Machine-learning estimates, not calculations

film of NaRhO2(0001) on B6P(0001) by ML-predicted r²SCAN+rVV10 → W_sep 0.93 J/m2
film of Cs2GeF6(111) on ThO2(111) by ML-predicted r²SCAN+rVV10 → W_sep 0.19 J/m2